Learned estimates of DFT results.

InMoNaO4(100) surface [I-4, #82]
functional: ML-r2SCAN
ionization potential: 5.24 eV

NNbO3Ti [C2/m, #12]
functional: ML-r2SCAN+U, with HSE06's ε∞
static relative permittivity: 40.2

a-La0.32Bi0.3W0.26Te0.12O1.95
functional: ML-r2SCAN
remark: a learned potential made the glass
ε(0): 18.7

a-Se0.35Sb0.23Si0.21Te0.21
functional: ML-HSE06
remark: a learned potential made the glass
predicted band gap excluding tail states: 1.92 eV

MgCa2Ti2H14 [I4/mmm]
functional: ML-r2SCAN
static relative permittivity: 13.1

MnO9S3 [Cc, #9]
functional: ML-r2SCAN+U
ΔEf: -1.39 eV per atom

N38Sc37 [R-3, #148]
functional: ML-r2SCAN
shear modulus: 147 GPa

stannite-type Ag2GeS4Zn, neutral missing germanium atom, germanium-rich environment
functional: ML-r2SCAN
formation energy E_f: 4.01 eV

C2CoY [Amm2, #38], paired Co-on-Y and Y-on-Co antisites, charge: 0
functional: ML-r2SCAN
energy required to interchange two atoms on nearby lattice sites: 7.15 eV

AgH2O4V [C2/c, #15]
functional: ML-r2SCAN+rVV10
valence-band hole effective mass: 5.5 m₀

ScB12 on AlN(0001)
functional: ML-r2SCAN with HSE06 band edges
remark: this method failed a lab check
Schottky barrier height for electrons: 2.87 eV

a-La0.6W0.21Ta0.19O2
functional: ML-r2SCAN
remark: a learned potential made the glass
ε(0): 20.1

ZnZr3N2 [P63/mmc], (10-10) surface
functional: ML-r2SCAN
oxygen adsorption energy calculated with the r²SCAN functional: -2.82 eV

amorphous Nb60Mo31Ti9 oxide
functional: ML-r2SCAN with HSE06's shift
remark: a learned potential made the glass; this method failed a lab check
predicted E_Tauc: 3.98 eV

a-Hf0.4Sn0.38Ba0.22O1.78
functional: ML-r2SCAN+rVV10
remark: a learned potential made the glass
ΔEf: -2.84 eV per atom

CePd2Sn2 [P21/m, #11]
functional: ML-r2SCAN
plasma frequency: 3.79 eV

Si(111)–V2Ga5 interface
functional: ML-r2SCAN with HSE06 band edges
remark: this method failed a lab check
Schottky barrier height for electrons: 0.57 eV

Ag2CdSeSiTe3(001) surface [Cm, #8]
functional: ML-r2SCAN+rVV10
γ_surf: 0.39 J/m^2

Ba5Se6Zn [C2/m, #12]
functional: ML-r2SCAN and r2SCAN+rVV10
static relative permittivity: 18.1

Zn2Sn3O8 [C2/m], at 300 K
functional: ML-r2SCAN
κ_lat without phonon-isotope scattering: 16.0 W/m·K

Pm-3m TaIr3(100) on 4H SiC(10-10)
functional: ML-r2SCAN+rVV10 with HSE06 band edges
remark: this method failed a lab check
Schottky barrier height for electrons: 1.81 eV

Ba2O4Si [Imma, #74]
functional: ML-r2SCAN+rVV10
ΔEf: -3.24 eV per atom

BaO8P2Te [C2/m, #12]
functional: ML-r2SCAN
remark: without LO-TO splitting
highest Γ-point phonon frequency: 1189 1/cm

Li2SiTe3 [Cc, #9], interstitial hydrogen, Δμ at the growth limit of lowest defect ΔHf
functional: ML-r2SCAN with HSE06 band edges
remark: further charges may be stable
defect formation energy at mid-gap: 1.50 eV

Cu3NiSe4(20-1) surface [C2/m, #12]
functional: ML-r2SCAN+rVV10
γ_surf: 0.44 J/m^2

AuGe3Sr2(20-1) surface [C2/m, #12]
functional: ML-r2SCAN
E_vac − EF: 2.61 eV

Cd2SeTe(001)–PdSb interface
functional: ML-r2SCAN
interfacial energy: 0.67 J/m^2

RuNb [Pm-3m]
functional: ML-r2SCAN
mean linear CTE at room temperature: 7.8 ×10⁻⁶ K⁻¹

In(101)/W2C(111) interface
functional: ML-r2SCAN+rVV10
remark: this method failed a lab check
ideal work of separation (W_sep): 2.43 J/m^2

AgMg2Pd2Rh(010) surface [Fddd, #70]
functional: ML-RPBE
ΔE_N (RPBE): 0.64 eV

Ga2MgN4Si [I-42m, #121], oxygen substituting for nitrogen
functional: ML-HSE06
remark: further charges may be stable
ε(0/+) − Ev: 4.09 eV

CoSi(100) (P213) on an Au(111) (Fm-3m) substrate
functional: ML-r2SCAN+rVV10
remark: this method failed a lab check
separation work: 2.41 J/m^2